Machine-learning estimates, not calculations

Within ML-estimated r²SCAN+rVV10, Cu3Ge(001) on top of Ge2As2Te5(0001) (remark: this method failed a lab check: work of separation) is found to have a work of separation of 0.92 J/m².
Within ML-estimated r²SCAN+rVV10, CuAu3(110) on top of SrHfO3(001) (remark: this method failed a lab check: work of separation) is found to have a work of separation of 1.54 J/m².
Co2Al9(101) on top of HgCdO2(100) was studied in ML-estimated r²SCAN+rVV10 (remark: this method failed a lab check: work of separation), where its work of separation equals 2.48 J/m².
Within ML-estimated r²SCAN+rVV10, KInTe2(110) on top of NiO(100) is found to have a work of separation of 0.57 J/m².
YGe(010) on top of Sn(100) was studied in ML-estimated r²SCAN+rVV10, where its work of separation equals 1.58 J/m².
Mo3Ge(110) on top of ScNi2(110) was studied in ML-estimated r²SCAN+rVV10, where its work of separation equals 5.84 J/m².
Pm-3m FeCo(110) on Fm-3m InTe(110) was studied in ML-estimated r²SCAN+rVV10, where its work of separation equals 2.05 J/m².
KLaTe2(0001) on top of CaO2H2(0001) was studied in ML-estimated r²SCAN+rVV10, where its work of separation equals 0.36 J/m².
Ga(010) on HfC(110) (rock salt structure) was studied in ML-estimated r²SCAN+rVV10 (remark: this method has passed no lab check, and failed one on pairs that react), where its work of separation equals 3.1 J/m².
Within ML-estimated r²SCAN+rVV10, Mo5Si3(101) on top of V5Si3(101) is found to have a work of separation of 5.41 J/m².
Ti(0001) on top of Ru(10-10) was studied in ML-estimated r²SCAN+rVV10, where its work of separation equals 6.09 J/m².
Within ML-estimated r²SCAN+rVV10, Fm-3m NaCl(100) on Cmce Bi2TeO6(010) is found to have a work of separation of 0.72 J/m².
trigonal GeO2(10-10) on top of K2SiF6(111) was studied in ML-estimated r²SCAN+rVV10, where its work of separation equals 0.55 J/m².
DyNiSb(110) on top of cubic C(110) was studied in ML-estimated r²SCAN+rVV10, where its work of separation equals 3.1 J/m².
BaTiF6(01-12) on top of Mg2GeO4(110) was studied in ML-estimated r²SCAN+rVV10, where its work of separation equals 1.17 J/m².
Within ML-estimated r²SCAN+rVV10, TiC(100) on top of BaPd(010) is found to have a work of separation of 1.05 J/m².
Within ML-estimated r²SCAN+rVV10, Th(100) on top of ScAl3(111) is found to have a work of separation of 2.34 J/m².
Within ML-estimated r²SCAN+rVV10, C2/m TaSb2(20-1) on I4/mmm Ba2ZrO4(110) (remark: this method failed a lab check: work of separation) is found to have a work of separation of 1.01 J/m².
Within ML-estimated r²SCAN+rVV10, Pt3Si(10-1) on top of ScB2(10-11) is found to have a work of separation of 3.46 J/m².
ZrPtGe(001) on top of cubic C(111) was studied in ML-estimated r²SCAN+rVV10 (remark: this method failed a lab check: work of separation), where its work of separation equals 4.1 J/m².
Within ML-estimated r²SCAN+rVV10, Pd2Si(10-10) on top of V3Si(110) is found to have a work of separation of 4.52 J/m².
Pd3S(001) on top of IrO2(110) was studied in ML-estimated r²SCAN+rVV10, where its work of separation equals 1.87 J/m².
Within ML-estimated r²SCAN+rVV10, K2Pt(110) on top of LaGaO3(001) is found to have a work of separation of 0.89 J/m².
Within ML-estimated r²SCAN+rVV10, In(001) on top of YbIn(110) is found to have a work of separation of 1.4 J/m².